| formula | symmetry | case | method | remark | result |
|---|---|---|---|---|---|
| Sb2S3 | P-1 | interstitial Mn, in the growth that favours it most | ML-r2SCAN+rVV10 with HSE06 band edges | further charges may be stable | formation energy with Fermi level in mid gap 1.29 eV |
| PtP₂ | Pa-3 | antimony dopant on a phosphorus site, growth conditions most conducive to defect formation | ML-r2SCAN with HSE06 band edges | further charges may be stable | formation energy with Fermi level in mid gap 0.65 eV |
| OsTe₂ | Pnnm | gold dopant on a tellurium site, growth conditions most conducive to defect formation | ML-r2SCAN with HSE06 band edges | further charges may be stable | formation energy with Fermi level in mid gap 2.59 eV |
| ordered Ga₀.₇₅Al₀.₂₅P | P-43m | silicon dopant on a phosphorus site, growth conditions most conducive to defect formation | ML-r2SCAN with HSE06 band edges | further charges may be stable | formation energy with Fermi level in mid gap 0.71 eV |
| Zn₄HfN₄ | Cmcm | lithium dopant on a zinc site | an ML model of the study of a defect (r2SCAN, against HSE06's band edges) | further charges may be stable | defect's formation energy in mid-gap, under the growth that favours it 0.92 eV |
| Ra2BiGaSe5 | Cmc21 | K on Ra's site, in the growth that favours it most | ML-r2SCAN+rVV10 with HSE06 band edges | further charges may be stable | formation energy with Fermi level in mid gap 0.04 eV |
| K2ZrSi3O9 | P63/m | Nb on Zr's site, in the growth that favours it most | ML-r2SCAN with HSE06 band edges | further charges may be stable | formation energy with Fermi level in mid gap -0.27 eV |
| Ba₃ZnNb₂O₉ | P-3m1 | fluorine dopant on an oxygen site, growth conditions most conducive to defect formation | ML-r2SCAN with HSE06 band edges | further charges may be stable | formation energy with Fermi level in mid gap -0.68 eV |
| AgKSc₂O₄ | Pmmn | cobalt dopant on an oxygen site | an ML model of the study of a defect (r2SCAN, against HSE06's band edges, with one trapped carrier's self-interaction removed) | further charges may be stable | defect's formation energy in mid-gap, under the growth that favours it 5.98 eV |
| Pd₃P₂S₈ | P-3m1 | iridium dopant on a sulfur site, growth conditions most conducive to defect formation | ML-r2SCAN+rVV10 with HSE06 band edges | further charges may be stable | formation energy with Fermi level in mid gap 3.26 eV |
| Ba10CuB5N12 | C2/m | Ba on B's site, in the growth that favours it most | ML-r2SCAN with HSE06 band edges | further charges may be stable | formation energy with Fermi level in mid gap 2.83 eV |
| Hf₇Mg₈SiO₂₄ | P-1 | magnesium-on-hafnium antisite defect, growth conditions most conducive to defect formation | ML-r2SCAN with HSE06 band edges | further charges may be stable | formation energy with Fermi level in mid gap -0.10 eV |
| ordered Ga₀.₅Al₀.₅P | P-4m2 | chromium dopant on a gallium site, growth conditions most conducive to defect formation | ML-r2SCAN with HSE06 band edges | further charges may be stable | formation energy with Fermi level in mid gap 1.54 eV |
| CuInGeS4 | I-4 | F on S's site, in the growth that favours it most | ML-r2SCAN+rVV10 with HSE06 band edges | further charges may be stable | formation energy with Fermi level in mid gap 1.24 eV |
| TaS₂Br₂ | P-1 | titanium dopant on a tantalum site | an ML model of the study of a defect (r2SCAN+rVV10, against HSE06's band edges) | further charges may be stable | defect's formation energy in mid-gap, under the growth that favours it 0.23 eV |
| K₅Y₂Si₄O₁₃F | P2₁/m | fluorine-on-oxygen antisite defect, growth conditions most conducive to defect formation | ML-r2SCAN with HSE06 band edges | further charges may be stable | formation energy with Fermi level in mid gap 0.36 eV |
| As₂Te₂Se | R-3m | fluorine interstitial | an ML model of the study of a defect (r2SCAN+rVV10, against HSE06's band edges) | further charges may be stable | defect's formation energy in mid-gap, under the growth that favours it 1.06 eV |
| Ga7AlP8 | F-43m | Ir on Ga's site, in the growth that favours it most | ML-r2SCAN with HSE06 band edges | further charges may be stable | formation energy with Fermi level in mid gap 2.53 eV |
| Ga2TeS2 | Cc | Cu on Te's site, in the growth that favours it most | ML-r2SCAN+rVV10 with HSE06 band edges | further charges may be stable | formation energy with Fermi level in mid gap 1.75 eV |
| BiB₂O₄F | P3₂ | magnesium dopant on a bismuth site, growth conditions most conducive to defect formation | ML-r2SCAN with HSE06 band edges | further charges may be stable | formation energy with Fermi level in mid gap 0.89 eV |
| CuInW2O8 | C2/c | Nb on W's site, in the growth that favours it most | ML-r2SCAN with HSE06 band edges | further charges may be stable | formation energy with Fermi level in mid gap 0.19 eV |
| BeS | F-43m | fluorine dopant on a sulfur site, growth conditions most conducive to defect formation | ML-r2SCAN with HSE06 band edges | further charges may be stable | formation energy with Fermi level in mid gap 1.48 eV |
| BaYCuSe3 | Cmcm | O on Se's site, in the growth that favours it most | ML-r2SCAN+rVV10 with HSE06 band edges | further charges may be stable | formation energy with Fermi level in mid gap 1.50 eV |
| CsDyGeI₆ | P312 | hydrogen interstitial | an ML model of the study of a defect (r2SCAN+rVV10, against HSE06's band edges) | further charges may be stable | defect's formation energy in mid-gap, under the growth that favours it 1.71 eV |
| GdZnPO | Cmcm | zinc vacancy, growth conditions most conducive to defect formation | ML-r2SCAN with HSE06 band edges | further charges may be stable | formation energy with Fermi level in mid gap 0.56 eV |
| Zn4BeS5 | I-4m2 | Pb on Be's site, in the growth that favours it most | ML-r2SCAN with HSE06 band edges | further charges may be stable | formation energy with Fermi level in mid gap 1.79 eV |
| K2Pd3Se4 | Fmmm | Pd vacancy, in the growth that favours it most | ML-r2SCAN+rVV10 with HSE06 band edges | further charges may be stable | formation energy with Fermi level in mid gap 1.16 eV |
| KV2SbO8 | Pnma | interstitial H, in the growth that favours it most | ML-r2SCAN with HSE06 band edges | further charges may be stable | formation energy with Fermi level in mid gap -0.18 eV |
| SrS | Fm-3m | chlorine dopant on a sulfur site, growth conditions most conducive to defect formation | ML-r2SCAN+rVV10 with HSE06 band edges | further charges may be stable | formation energy with Fermi level in mid gap -1.36 eV |
| Sc2S3 | Fddd | Au on Sc's site | an ML model of the study of a defect (r2SCAN, against HSE06's band edges, with one trapped carrier's self-interaction removed) | further charges may be stable | defect's formation energy in mid-gap, under the growth that favours it 1.62 eV |
| SrCaMgP₂ | Cmc2₁ | magnesium self-interstitial, growth conditions most conducive to defect formation | ML-r2SCAN with HSE06 band edges | further charges may be stable | formation energy with Fermi level in mid gap 0.68 eV |
| ordered LiTa₀.₂₅Nb₀.₇₅O₃ | R3 | zirconium dopant on a niobium site | an ML model of the study of a defect (r2SCAN, against HSE06's band edges, with one trapped carrier's self-interaction removed) | further charges may be stable | defect's formation energy in mid-gap, under the growth that favours it 0.02 eV |